formula & symmetry & case & method & remark & result \\
\hline
tetragonal RbCuPaS₄ & No. 139 & - & ML-r2SCAN meta-GGA & - & Drude plasma frequency 2.6 eV \\
tetragonal In(101)/rhombohedral KBiS₂(101̄4) & - & - & ML-r2SCAN+rVV10 & this method failed a lab check & ideal work of separation 0.5 J m⁻² \\
K impurity in Ta at T = 700 K & - & - & ML-r2SCAN meta-GGA & - & grain-boundary segregation free energy ΔG_seg -1.7 eV \\
tetragonal CaSc₄Zn₅ & No. 123 & - & ML-r2SCAN meta-GGA & - & incompressibility 69 GPa \\
bilayer GeI2 & - & - & ML-r2SCAN+rVV10 & this method failed a lab check & W_sep 0.20 J m⁻² \\
tetragonal ScRhC₂ & No. 129 & - & ML-r2SCAN meta-GGA & - & electron-phonon resistivity at 300 K 14 μΩ·cm \\
TlCdInSe4 & P63mc & - & ML-r2SCAN+rVV10 & - & hole effective mass 0.9 m_0 \\
rhombohedral Fr₄CrIr₃S₈ & No. 160 & - & ML-r2SCAN meta-GGA & - & hole effective mass 3.0 m_0 \\
monoclinic Mg₂Be₇Hg₃Se₆S₆ & No. 8 & - & ML-r2SCAN+rVV10 & - & G-modulus 34 GPa \\
cubic InP & No. 216 & O interstitial & an ML model of the study of a defect (r2SCAN, against HSE06's band edges) & further charges may be stable & defect formation energy at mid-gap under the most favorable growth conditions 1.7 eV \\
tetragonal Ag₃PtBr₂F₆ & No. 129 & - & ML-HSE06 hybrid DFT & - & predicted band gap Eg 0.0 eV \\
tetragonal Sr₂UO₂N₂ & No. 139 & - & ML-r2SCAN meta-GGA & - & average electron effective mass 5 m_0 \\
cubic Zr₃Sc₂₁VNi₁₆Ru₇ & No. 197 & - & ML-r2SCAN meta-GGA & - & electron-phonon resistivity at 300 K 63 μΩ·cm \\
interface of SrSnO₃ with Ba₀.₅Ca₀.₅Sn₀.₂₅Ge₀.₇₅O₃, pseudomorphic on SrTiO₃(001) & - & - & an ML model of a dielectric-dependent hybrid with spin–orbit coupling & this method failed a lab check & conduction band offset ΔEc (positive if lower in SrSnO₃) -1.6 eV \\
ZrB₂/GaN(0001) contact & - & - & ML-r2SCAN with HSE06 band edges & this method failed a lab check & Schottky barrier Φn 1.7 eV \\
Si₁₅Sb₁₁S₇₄ glass & - & - & ML-r2SCAN+D3 & a learned potential made the glass & form. energy -0.3 eV atom⁻¹ \\
orthorhombic RbNbV₂O₈ & No. 62 & paired V-on-Nb and Nb-on-V antisites, charge: 0 & ML-r2SCAN meta-GGA & - & site-exchange energy for two neighboring atoms 1.0 eV \\
hexagonal Tm(0001)/tetragonal AlGaAs₂(100) [zincblende (110)] interface & - & - & ML-r2SCAN+rVV10 with HSE06 band edges & this method failed a lab check; 4f levels left out & Schottky barrier Φn 0.8 eV \\
TaSe₂–ML PtSe₂ interface & - & - & ML-r2SCAN+rVV10 with HSE06 band edges & this method failed a lab check & Schottky barrier Φn 1.3 eV \\
RbDyS2 & R-3m & Ag on Rb's site, in the growth that favours it most & ML-r2SCAN with HSE06 band edges & further charges may be stable & ΔHf (EF = E_VBM + Eg/2) 0.8 eV \\
Be2GeSiAs4 & I-4 & Ge vacancy, in the growth that favours it most & ML-r2SCAN with HSE06 band edges & further charges may be stable & ΔHf (EF = E_VBM + Eg/2) 2.5 eV \\
monoclinic Sr₂FeSiN & No. 11 & - & ML-HSE06 hybrid DFT & - & predicted band gap Eg 0.0 eV \\
amorphous Ge94Mg6 oxynitride with 5% N & - & - & ML-r2SCAN+rVV10 & a learned potential made the glass & Young's modulus E 52 GPa \\
Rh₂Sb/InP(001) contact & - & - & ML-r2SCAN with HSE06 band edges & this method failed a lab check & Schottky barrier Φn 0.4 eV \\
Ta & Im-3m & dilute Ba solute & ML-r2SCAN meta-GGA & - & dissolution energy from the elemental solute 5.0 eV \\
rhombohedral MgCdTi₂O₆(112̄0) slab & No. 146 & - & ML-r2SCAN meta-GGA & - & surface energy σ 1.2 J m⁻² \\
orthorhombic Mg₄CdHgSe₄O₂(110) slab & No. 36 & - & ML-r2SCAN+rVV10 & - & VBM depth below vacuum 6.1 eV \\
trigonal CuScTeS & No. 156 & - & ML-r2SCAN meta-GGA & - & ion-clamped dielectric constant (r²SCAN) 11 \\
trigonal Fe₂Co₃Al(011̄1) slab & No. 164 & - & ML-RPBE & - & O adsorption energy (RPBE) -0.6 eV \\
Si₂₆Te₁₁Se₆₃ glass & - & - & ML-r2SCAN+rVV10 & a learned potential made the glass & Young's modulus E 12 GPa \\
rhombohedral Mg₄ON₂ & No. 160 & calculated at 300 K & ML-r2SCAN meta-GGA & - & lattice thermal conductivity κ_pure of isotopically pure material 13 W/m-K \\
monoclinic Sc₂InS₄ & No. 12 & S monovacancy, growth conditions giving the lowest defect formation energy & ML-r2SCAN+rVV10 with HSE06 band edges & further charges may be stable & ΔHf (EF = E_VBM + Eg/2) 2.0 eV \\